ML-r2SCAN predicts that the (10-12) facet of SmPd2Al3 in P6/mmm has a γ_surf of 1.56 J m-2.